Every entry in this file is a machine-learned estimate of what the listed functional would return, not a calculated or measured result. Some random noise has been added.

Here the binding energy (neutral pair relative to its separate neutral parts, positive if bound) for Cu occupying one Ge site directly beside substitutional Mg on the Ge site in SiGe is given by estimated HSE06 as about 1.11 eV.
[estimated r2SCAN] The segregation energy (best interface site versus semiconductor bulk, negative values favour pile-up) for Sn on Ge(111) with Te occupying one Ge site at the interface (remark: an idealized interface) is -2.2 eV.
Within estimated r2SCAN+rVV10, the relaxed separation work (lower of the values for leaving the impurity on the film or on the substrate) for Ni(111) deposited over P at a dose of 1.0e15 cm^-2 on cubic perovskite-type KTaO3(110) (remark: this method failed a lab check: a work of adhesion's change between two substrates) comes to 0.9 J/m².
Checked the estimated HSE06 binding energy for an extra Pt atom between lattice sites directly beside S at an interstitial site in bulk 2H-WSe2 (remark: all defects neutral) and got 0.54 eV.
The estimated r2SCAN prediction for the segregation energy per dopant atom of substitutional C at the RhBi (relaxed from COD 9008914)/Si(001) interface (remark: an idealized interface) is -0.36 eV.
The pair binding energy (energy of the isolated neutral defects minus that of the neutral pair) obtained with estimated HSE06 for one Pt atom in an interstitial position immediately neighbouring interstitial Pt in θ-Al2O3 is 2.0 eV.
In estimated HSE06, the defect-defect binding energy associated with substitutional Sr immediately neighbouring Ru on a host lattice site in Si (Fd-3m) (remark: all defects neutral) is 2.1 eV.
In the case of one Be atom in place of a host Si atom at the interface of LaPd3 (relaxed from COD 1523422) on Si(001) (remark: an idealized interface), the segregation energy per dopant atom from estimated r2SCAN is -2.19 eV.
If estimated r2SCAN is used for tetragonal zirconia-type ZrO2(101) covered first with 2.9 atoms of F per square nanometre and then with Nb(110) (remark: not checked against measurements), the resulting relaxed film-substrate work of separation is about 1.2 J/m².
Result for a layer of Cr(110) on a substrate of bixbyite-type Y2O3(110) with 11.4 atoms/nm² of N sandwiched between them (remark: this method failed a lab check: a work of adhesion's change between two substrates), estimated r2SCAN+rVV10 level, interfacial work of separation (both surfaces relaxed, impurity retained by the one that binds it more strongly): 1.20 J/m².
This section concerns the Tl(0001)/PtSi(011) (MnP structure) interface with 5.1 atoms/nm² of B (remark: not checked against measurements), whose relaxed separation work in estimated r2SCAN is 0.77 J/m2.
